Estimates, from a fitted model

# ML-estimated maximum zone-centre phonon frequency [cm⁻¹]; ML-estimated melting point [kelvin]
GaGeY, 246 1458
Rb$_2$MgGeS$_4$, 451 1122
Co2P2Se5S, 538 965
Ca$_3$LiMgCoN$_4$, 825 1539
Ca$_2$KIO$_6$, 718 1689
InAs$_{0.37}$P$_{0.63}$, 321 1230
Mn6Cu3H16Cl6O14, 3099 817
hexagonal CSe (P6$_3$/mmc), 1215 331
W$_{0.92}$Re$_{0.08}$Si$_2$, 457 2267
Mn$_2$AgGe, 228 1143
HfBr$_6$Se$_2$Hg$_3$, 262 722
monoclinic Eu$_3$B$_2$P$_4$ (C2/c), 724 1579
InP0.5Sb0.5, 313 962
MgTiO$_2$, 609 2324
InAs$_{0.41}$Sb$_{0.59}$, 212 917
Na$_2$Ni(WO$_4$)$_2$, 919 1397